CsPaI₃ (C2/m, No. 12), T = 300 K
functional: ML-r²SCAN+U+rVV10
lattice thermal conductivity without isotope scattering: 0.47 W/(m·K)

CaSnO3 (Fdd2), at 300 K
functional: ML-r2SCAN meta-GGA
lattice thermal conductivity without isotope scattering: 5.2 W/(m·K)

RbCrOsO6 (P312), at 300 K
functional: ML-r2SCAN meta-GGA
lattice thermal conductivity without isotope scattering: 4.0 W/(m·K)

Li₂MnBi₂O₆ (I4̄3d, No. 220), T = 300 K
functional: ML-r²SCAN+rVV10
lattice thermal conductivity without isotope scattering: 2.86 W/(m·K)

SrCaHf₃O₈ (P4/mmm, No. 123), T = 300 K
functional: ML-r2SCAN meta-GGA
lattice thermal conductivity without isotope scattering: 3.4 W/(m·K)

Ge5TeSe4 (Cmc21)
functional: ML-r²SCAN+rVV10
average LTC at 300 K excluding isotope scattering, from r2SCAN Boltzmann transport calculations: 2.67 W/(m·K)

ZrCuTl (F-43m), temperature: 300
functional: ML-r2SCAN meta-GGA
average LTC at 300 K excluding isotope scattering, from r2SCAN Boltzmann transport calculations: 10.8 W/(m·K)

K₂PbCdO₄ (P2/m, No. 10), T = 300 K
functional: ML-r2SCAN meta-GGA
lattice thermal conductivity without isotope scattering: 4.3 W/(m·K)

Na₄Y₃BiO₈ (R3̄m, No. 166), T = 300 K
functional: ML-r2SCAN meta-GGA
lattice thermal conductivity without isotope scattering: 3.8 W/(m·K)

Ca₃Rh(CN)₃ (C2/c, No. 15), T = 300 K
functional: ML-r2SCAN meta-GGA
lattice thermal conductivity without isotope scattering: 2.29 W/(m·K)

InTi₂O₆ (P1̄, No. 2), T = 300 K
functional: ML-r²SCAN+U
lattice thermal conductivity without isotope scattering: 5.0 W/(m·K)

Y2As4O9 (P-1), at 300 K
functional: ML-r2SCAN meta-GGA
lattice thermal conductivity without isotope scattering: 1.77 W/(m·K)

Ca₃PbSe₄ (I4/mmm, No. 139), T = 300 K
functional: ML-r²SCAN+rVV10
lattice thermal conductivity without isotope scattering: 5.2 W/(m·K)

ordered SnTe₀.₅S₀.₅ (P2₁/m, No. 11), temperature: 300
functional: ML-r²SCAN+rVV10
average LTC at 300 K excluding isotope scattering, from r2SCAN Boltzmann transport calculations: 1.15 W/(m·K)

W₃Si₂O₁₃ (P1̄, No. 2), T = 300 K
functional: ML-r²SCAN+U
lattice thermal conductivity without isotope scattering: 5.3 W/(m·K)

TaSeO₅ (P1, No. 1), T = 300 K
functional: ML-r2SCAN meta-GGA
lattice thermal conductivity without isotope scattering: 2.03 W/(m·K)

Be10Si3O16 (Pmn21), at 300 K
functional: ML-r2SCAN meta-GGA
lattice thermal conductivity without isotope scattering: 71 W/(m·K)

MoReO3Cl (P-1), temperature: 300
functional: ML-r²SCAN+rVV10
average LTC at 300 K excluding isotope scattering, from r2SCAN Boltzmann transport calculations: 15.2 W/(m·K)

C₁₄H₁₀CdN₂O₅ (P2₁/c, No. 14), T = 300 K
functional: ML-r2SCAN meta-GGA
lattice thermal conductivity without isotope scattering: 1.70 W/(m·K)

Tl₂GeSb₂RuO₁₂ (P312, No. 149), T = 300 K
functional: ML-r2SCAN meta-GGA
lattice thermal conductivity without isotope scattering: 5.6 W/(m·K)

CdIn₂SiP₄ (I4̄2m, No. 121)
functional: ML-r²SCAN+rVV10
average LTC at 300 K excluding isotope scattering, from r2SCAN Boltzmann transport calculations: 18.5 W/(m·K)

KTaB₂O₆ (Cmc2₁, No. 36), T = 300 K
functional: ML-r2SCAN meta-GGA
lattice thermal conductivity without isotope scattering: 1.94 W/(m·K)

K₂Zn(H₂Pa₂O₇)₂·2H₂O (P1̄, No. 2), T = 300 K
functional: ML-r2SCAN meta-GGA
lattice thermal conductivity without isotope scattering: 1.53 W/(m·K)

La₂Mo₄O₁₁ (C2/c, No. 15), T = 300 K
functional: ML-r2SCAN meta-GGA
lattice thermal conductivity without isotope scattering: 5.4 W/(m·K)

MnIn₂F₆ (P1̄, No. 2), T = 300 K
functional: ML-r²SCAN+U
lattice thermal conductivity without isotope scattering: 1.80 W/(m·K)

YRhTe (F4̄3m, No. 216), temperature: 300
functional: ML-r2SCAN meta-GGA
average LTC at 300 K excluding isotope scattering, from r2SCAN Boltzmann transport calculations: 7.3 W/(m·K)

NaAg3ZrSe4 (P-43m), at 300 K
functional: ML-r²SCAN+rVV10
lattice thermal conductivity without isotope scattering: 0.70 W/(m·K)

Mn₁₂Te₃SeO₃₂ (C2/m, No. 12), T = 300 K
functional: ML-r²SCAN+U
lattice thermal conductivity without isotope scattering: 8.3 W/(m·K)

HoHf2F11 (Ibam), at 300 K
functional: ML-r2SCAN meta-GGA
lattice thermal conductivity without isotope scattering: 1.50 W/(m·K)

Cu₂MgAl₃PS₅ (P4̄m2, No. 115), temperature: 300
functional: ML-r2SCAN meta-GGA
average LTC at 300 K excluding isotope scattering, from r2SCAN Boltzmann transport calculations: 8.0 W/(m·K)

BeGa₄GeP₆N₁₆ (P3, No. 143), temperature: 300
functional: ML-r2SCAN meta-GGA
average LTC at 300 K excluding isotope scattering, from r2SCAN Boltzmann transport calculations: 37 W/(m·K)

RaGa₂O₄ (P6₃, No. 173)
functional: ML-r2SCAN meta-GGA
average LTC at 300 K excluding isotope scattering, from r2SCAN Boltzmann transport calculations: 1.04 W/(m·K)